Surrogate-model predictions

4H-SiC (P63mc), nearest-neighbor pair of Sb on the Si site and substitutional Mg on the Si sublattice
functional: surrogate HSE06
remark: shallow levels aren't counted
energy of the 0/-1 transition above the valence band top: 0.79 eV

α-quartz SiO2, Sc at a site normally held by Si immediately neighbouring Ga occupying one O site
functional: ML-estimated HSE06
binding energy (positive if they attract) (Ga_O(+3) + Sc_Si(-1) → Ga_O–Sc_Si(+2)): 4.49 eV

c-silicon, defect pair of a Si interstitial and the vanadium interstitial
functional: ML-hybrid DFT (HSE06)
E<sub>bind</sub> for (Si<sub>i</sub>-vanadium<sub>i</sub>)<sup>-1</sup> formed from Si<sub>i</sub><sup>-1</sup> + vanadium<sub>i</sub><sup>0</sup> (positive means attraction): 2.45 eV

alpha-Al2O3 (R-3c), Ta_Al substitutional defect immediately neighbouring P at a site normally held by Al
functional: ML-HSE06
remark: shallow levels aren't counted
+4/+2 ionization level above the VBM: 3.46 eV

HfZrO4 (Pc), Ge on Zr's site next to Li on Zr's site, an ordered alloy
functional: ML-HSE06
remark: shallow levels aren't counted
ε(+1/0) − E_V: 0.71 eV

monoclinic HfO2 (P21/c), Li_i interstitial beside a P_O substitution
functional: ML-HSE06
energy lowering upon pairing, P_O(+3) + Li_i(+1) → P_O–Li_i(+4): -0.23 eV

monoclinic ZrO2, substitutional silicon on the zirconium sublattice paired with substitutional tin on the zirconium sublattice
functional: ML-predicted HSE06
remark: shallow levels aren't counted
0/-2 ionization level above the VBM: 4.02 eV

β-Ga2O3, interstitial Ba atom in the +2 charge state
functional: ML-estimated r2SCAN
activation energy for migration: 1.13 eV

alpha-GaN, C-on-Ga substitution adjacent to one As atom in place of a host Ga atom
functional: surrogate HSE06
binding energy with pair and constituents neutral: 1.33 eV

rutile TiO2, first-neighbour pair formed by C at an interstitial site and an extra Cl atom between lattice sites
functional: estimated HSE06
stabilization energy of the pair in C_i(+1) + Cl_i(0) → C_i–Cl_i(+1): 0.51 eV

Ge (Fd-3m), Br_Ge-V_Ge pair [+2], diamond-cubic
functional: estimated r2SCAN
migration barrier: 1.52 eV